Output of a DFT surrogate for possibly hypothetical materials (not first-principles results)

crystal & theory & remark & conduction band step from the first layer to the second layer [eV] \\
\hline
junction between In$_{0.6875}$Ga$_{0.3125}$As$_{0.875}$Sb$_{0.125}$ and InAs, strained to GaSb (001) & ML-HSE06+SOC & this method failed a lab check & -0.03 \\
junction between Al$_{x}$Ga$_{1-x}$As (x = 0.1875) and In$_{0.9375}$Ga$_{0.0625}$As$_{0.5}$P$_{0.5}$, strained to GaAs (001) & ML-HSE06+SOC & this method failed a lab check & -0.50 \\
junction between In$_{0.5625}$Al$_{0.3125}$Ga$_{0.125}$As and In$_{x}$Ga$_{1-x}$As (x = 0.5), strained to GaAs$_{0.375}$Sb$_{0.625}$ (001) & ML-HSE06+SOC & this method failed a lab check & -0.28 \\
Hg0.375Mg0.625S/In0.4375Al0.5625As on Si0.75Ge0.25(001) & ML-HSE06+SOC & this method failed a lab check & 0.62 \\
junction between Zn$_{0.25}$Cd$_{0.5}$Mg$_{0.25}$Te and CdTe, strained to Hg$_{0.625}$Zn$_{0.375}$Te (001) & ML-HSE06+SOC & this method failed a lab check & -0.32 \\
Al0.5625Ga0.4375As0.875P0.125/Si0.78125Ge0.09375Sn0.125 on GaAs(110) & ML-HSE06+SOC & this method failed a lab check & -0.48 \\
junction between In$_{0.3125}$Ga$_{0.6875}$As$_{0.4375}$P$_{0.5625}$ and Si$_{1-x}$Ge$_{x}$ (x = 0.71875), strained to In$_{0.8125}$Al$_{0.1875}$P (001) & ML-HSE06+SOC & this method failed a lab check & -0.13 \\
junction between MgSe and GaAs$_{1-x}$Sb$_{x}$ (x = 0.4375), strained to In$_{0.25}$Ga$_{0.75}$As (001) & ML-HSE06+SOC & this method failed a lab check & -0.38 \\
junction between In$_{0.1875}$Ga$_{0.8125}$P$_{0.8125}$Sb$_{0.1875}$ and In$_{0.375}$Al$_{0.5625}$Ga$_{0.0625}$As, strained to In$_{0.25}$Ga$_{0.75}$As (001) & ML-HSE06+SOC & this method failed a lab check & -0.02 \\
In0.25Ga0.75As0.5P0.5/Al0.375Ga0.625As on In0.5625Al0.4375P(001) & ML-HSE06+SOC & this method failed a lab check & 0.26 \\
AlP/GaAs0.75Sb0.25 on GaAs(001) & ML-HSE06+SOC & this method failed a lab check & 0.39 \\
junction between MgS$_{1-x}$Se$_{x}$ (x = 0.5) and Cd$_{x}$Mg$_{1-x}$S (x = 0.75), strained to GaSb (110) & ML-HSE06+SOC & this method failed a lab check & -0.87 \\
junction between In$_{x}$Al$_{1-x}$N (x = 0.125) and Cd$_{x}$Zn$_{1-x}$O (x = 0.25), strained to ZnO (10−10) & ML-HSE06+SOC & this method failed a lab check & -1.31 \\
junction between In$_{x}$Ga$_{1-x}$As (x = 0.75) and In$_{x}$Al$_{1-x}$As (x = 0.5), strained to AlAs$_{0.375}$P$_{0.625}$ (110) & ML-HSE06+SOC & this method failed a lab check & 0.43 \\
junction between Zn$_{x}$Mg$_{1-x}$Se (x = 0.875) and In$_{0.3125}$Al$_{0.6875}$As$_{0.75}$Sb$_{0.25}$, strained to InAs$_{0.3125}$P$_{0.6875}$ (110) & ML-HSE06+SOC & this method failed a lab check & 0.45 \\
AlSb/Zn0.9375Cd0.0625Te on GaSb(001) & ML-HSE06+SOC & this method failed a lab check & 0.00 \\